Machine-learning estimates, not calculations

IGZO (space group P2/m), potassium–tin complex (K_Ga–Sn_Ga), chemically ordered alloy by ML-HSE (remark: shallow levels aren't counted) => (+/0) donor level above the valence band 0.81 eV
cubic Sc2O3 (space group Ia-3), F on O's site next to La on Sc's site by ML-predicted HSE (remark: shallow levels aren't counted) => (−/3−) transition level above the valence band 5.61 eV